Estimates, from a fitted model

# ML-estimated bandgap [electron volts]; ML-estimated thermal conductivity [W/(cm K)]
Zn3P1.9As0.1S8: 3.01 0.0194
Fe0.25In0.75Cl3: 2.95 0.0112
Sr2Tl2W2O9: 3.56 0.0132
Tl1.96Rb0.04Se3: 1.16 0.00458
InP2S7Tl2: 2.41 0.0067
Dy3F15K4O3Re2: 2.58 0.0109
Tb4GaSbSe0.01S8.99: 2.23 0.0082
Be3LaP3: 0.45 0.064
Au2O11S4 [C2/m]: 3.05 0.0262
Gd2Mo0.9Te0.1O6: 3.24 0.0218
Zn0.98Ga0.1P0.02S0.9: 2.91 0.051
Ti0.83Zr0.17O2: 3.24 0.0313
Ba2LaGaTe5 [Cmc21]: 1.14 0.0059
Cu6GeInSe8: 0.80 0.0183
BrCdPd: 1.72 0.093
Li5AlSe3.6O0.4: 3.75 0.0206
Sr2YTa0.3Nb0.7O6: 4.00 0.0225
Ca3GeHf2O9: 5.40 0.0276
P2Te2Se: 1.17 0.0136
FeAg0.98Tl0.02Mo2O8 [P2/c]: 1.90 0.0179
Mn0.73Zn0.27SiN2: 3.73 0.082
GaSb0.89Bi0.11: 0.42 0.079
Gd2CdO4: 4.08 0.0305
Ag3GaTe3: 0.89 0.00370